Machine-learning estimates, not calculations

cubic V3Sn(110)/cubic InAs(110) by ML-estimated r2SCAN+rVV10 (remark: this method failed a lab check: work of separation) → work of separation 3.27 J/m²
rhombohedral Ba2PCl(01-12)/rhombohedral Al2O3(0001) by ML-estimated r2SCAN+rVV10 → work of separation 1.46 J/m²
K(110)–Ta-ended ε-TaN-structured TaN(0001) interface by ML-estimated r2SCAN+rVV10 (remark: this method has passed no lab check, and failed one on pairs that react) → work of separation 1.67 J/m²
I4/mcm Co2B(211) on I222 Ag2BaSnSe4(001) by ML-estimated r2SCAN+rVV10 (remark: this method failed a lab check: work of separation) → work of separation 1.63 J/m²
fcc Ag(110)/TiSi2(010) (Fddd) by ML-estimated r2SCAN+rVV10 → work of separation 1.93 J/m²
kagome CoSn(0001)/hexagonal SrPd5(10-10) by ML-estimated r2SCAN+rVV10 → work of separation 3.37 J/m²
Pnma Nb2C(100) on Fm-3m NaBr(100) by ML-estimated r2SCAN+rVV10 (remark: this method failed a lab check: work of separation) → work of separation 0.73 J/m²
body-centered tetragonal In(101)/tetragonal Mo5Ge3(110) by ML-estimated r2SCAN+rVV10 → work of separation 2.23 J/m²